Lu2Pd2O7 [Fd-3m] was studied in ML-DFT-r2SCAN, where its mean lattice thermal conductivity with one isotope of each element at 300 K by the Boltzmann equation in r2SCAN equals 11 W/(m K).
LaAuOS [P21] (for T = 300 K) was studied in ML-DFT-r2SCAN, where its isotopically pure lattice thermal conductivity equals 2.7 W/(m K).
Mg2TeSe [P1] (at 300 K) was studied in ML-r2SCAN+rVV10, where its isotopically pure lattice thermal conductivity equals 7 W/(m K).
Within ML-DFT-r2SCAN, La3Th3PaO13 [R-3] (for T = 300 K) is found to have an isotopically pure lattice thermal conductivity of 6 W/(m K).
Within ML-DFT-r2SCAN, Mg2Zn3HgGe6As12 [P1] (at 300 K) is found to have an isotopically pure lattice thermal conductivity of 6 W/(m K).
Within ML-DFT-r2SCAN, LiCr(CO3)2 [R-3] (for T = 300 K) is found to have an isotopically pure lattice thermal conductivity of 8 W/(m K).
Within ML-r2SCAN+rVV10, Bi2Sn2Se5 [P21/m] (at 300 K) is found to have an isotopically pure lattice thermal conductivity of 0.9 W/(m K).
Within ML-r2SCAN+rVV10, PuI4 [C2/m] is found to have a mean lattice thermal conductivity with one isotope of each element at 300 K by the Boltzmann equation in r2SCAN of 0.6 W/(m K).
NaBaYWO6 [P63/m] (temperature: 300) was studied in ML-DFT-r2SCAN, where its mean lattice thermal conductivity with one isotope of each element at 300 K by the Boltzmann equation in r2SCAN equals 1.8 W/(m K).
Cs6Ac2Nb4RuO19 [P-3m1] (for T = 300 K) was studied in ML-DFT-r2SCAN, where its isotopically pure lattice thermal conductivity equals 0.9 W/(m K).
Within ML-DFT-r2SCAN, CaTeO3 [P21/c] is found to have a mean lattice thermal conductivity with one isotope of each element at 300 K by the Boltzmann equation in r2SCAN of 2.2 W/(m K).
Within ML-DFT-r2SCAN, Pd(BF4)F [P4/n] (for T = 300 K) is found to have an isotopically pure lattice thermal conductivity of 2.6 W/(m K).
Y21Al7Ga3RhO48 [P-1] (for T = 300 K) was studied in ML-DFT-r2SCAN, where its isotopically pure lattice thermal conductivity equals 5 W/(m K).
PbTl(OH)2Br3 [P-1] (for T = 300 K) was studied in ML-r2SCAN+rVV10, where its isotopically pure lattice thermal conductivity equals 0.6 W/(m K).
Cs4K2Sn2O7 [P21/c] (temperature: 300) was studied in ML-DFT-r2SCAN, where its mean lattice thermal conductivity with one isotope of each element at 300 K by the Boltzmann equation in r2SCAN equals 0.6 W/(m K).
K5IO6 [C2/m] (at 300 K) was studied in ML-DFT-r2SCAN, where its isotopically pure lattice thermal conductivity equals 1.9 W/(m K).
Cs6CePu2Zn3Se12 [Pm] was studied in ML-r2SCAN+rVV10, where its mean lattice thermal conductivity with one isotope of each element at 300 K by the Boltzmann equation in r2SCAN equals 0.7 W/(m K).
Within ML-r2SCAN+U, ZnNi2O3 [R-3m] (at 300 K) is found to have an isotopically pure lattice thermal conductivity of 15 W/(m K).
Within ML-r2SCAN+U, SrCo(CO3)2 [P-1] (at 300 K) is found to have an isotopically pure lattice thermal conductivity of 2.6 W/(m K).
Within ML-r2SCAN+rVV10, Ca2Pr4Mg4Bi2Se9O6 [C2/m] (for T = 300 K) is found to have an isotopically pure lattice thermal conductivity of 1.9 W/(m K).
Within ML-r2SCAN+rVV10, ordered Cs0.5Rb0.5K2Bi [P-6m2] (temperature: 300) is found to have a mean lattice thermal conductivity with one isotope of each element at 300 K by the Boltzmann equation in r2SCAN of 0.5 W/(m K).
Cu3NbSeS3 [R3m] (for T = 300 K) was studied in ML-DFT-r2SCAN, where its isotopically pure lattice thermal conductivity equals 5 W/(m K).
Within ML-DFT-r2SCAN, LaYMoO6 [I4/mmm] (for T = 300 K) is found to have an isotopically pure lattice thermal conductivity of 3.0 W/(m K).
NiTh(BO3)2 [R-3] (for T = 300 K) was studied in ML-r2SCAN+U, where its isotopically pure lattice thermal conductivity equals 5 W/(m K).